Values estimated by a neural network for real and hypothetical materials (not first-principles results)

- amorphous As69Te27Sb4: ML-DFT-r2SCAN (remark: a learned potential made the glass) static relative permittivity 22.8
- amorphous Si<sub>23.6</sub>Al<sub>8.8</sub>Zr<sub>5.7</sub>O<sub>42.1</sub>N<sub>19.8</sub>: ML-DFT-r2SCAN (remark: a learned potential made the glass) static relative permittivity 8.5
- amorphous Al<sub>31.4</sub>La<sub>12.2</sub>O<sub>38.3</sub>N<sub>18</sub>: ML-DFT-r2SCAN (remark: a learned potential made the glass) static relative permittivity 14.7
- amorphous germanium-tellurium (24 at.% Ge and 76 at.% Te): ML-DFT-r2SCAN (remark: a learned potential made the glass) static relative permittivity 28.3
- amorphous Ge37In10Se53: ML-DFT-r2SCAN (remark: a learned potential made the glass) static relative permittivity 21.3
- amorphous B38H49C13 at 2.160 g/cm³: ML-DFT-r2SCAN (remark: a learned potential made the glass) static relative permittivity 8.1
- amorphous In<sub>25.3</sub>Zn<sub>11</sub>Al<sub>3.8</sub>Ga<sub>2.1</sub>O<sub>57.8</sub>: ML-DFT-r2SCAN (remark: a learned potential made the glass) static relative permittivity 14.6
- amorphous Ta49La43Ge8 oxide: ML-DFT-r2SCAN (remark: a learned potential made the glass) static relative permittivity 19.8
- amorphous Hf<sub>21.4</sub>Zn<sub>12.8</sub>Ti<sub>3.4</sub>O<sub>62.4</sub>: ML-DFT-r2SCAN (remark: a learned potential made the glass) static relative permittivity 18.9
- amorphous B<sub>25</sub>Nb<sub>10.7</sub>O<sub>64.3</sub>: ML-DFT-r2SCAN (remark: a learned potential made the glass) static relative permittivity 8.1
- amorphous Si<sub>23.1</sub>La<sub>4.5</sub>Ti<sub>4.1</sub>B<sub>2.8</sub>O<sub>65.5</sub>: ML-DFT-r2SCAN (remark: a learned potential made the glass) static relative permittivity 6.89
- amorphous 61.2HfO2–29.5TiO2–9.3Ta2O5 (mol%): ML-DFT-r2SCAN (remark: a learned potential made the glass) static relative permittivity 21.2